Machine-learning estimates, not calculations

film of Pm-3m YPt3(110) on Pm-3m SrTiO3(100) by surrogate r²SCAN+rVV10 (remark: this method failed a lab check: work of separation) → interfacial work of separation 1.9 J/m^2